Machine-learning estimates (not first-principles results).

Calculations on orthorhombic Ba2AlAsTe5 in Cmc21 with ML-r2SCAN+rVV10 yield a m_e* of 0.42 m₀. With ML-r2SCAN+U+rVV10, we obtain for monoclinic CsKMn2Br6 in C2/c a m_e* of 0.50 m₀. Calculations on rhombohedral Na3Cr3ZrO8 in R-3m with ML-r2SCAN+U yield a m_e* of 2.18 m₀. Calculations on monoclinic Zr5Ti7O24 in Pc with ML-r2SCAN+rVV10 yield a m_e* of 8.0 m₀. With ML-r2SCAN, we obtain for tetragonal RbTl2Zn2F7 in I4/mmm a m_e* of 0.66 m₀. With ML-r2SCAN, we obtain for orthorhombic CuInO4 in Cccm a m_e* of 1.76 m₀. Calculations on triclinic C10H10BrO5P in P-1 with ML-r2SCAN+rVV10 yield a m_e* of 6.1 m₀. With ML-r2SCAN+rVV10, we obtain for triclinic H13C15 in P-1 a m_e* of 2.9 m₀.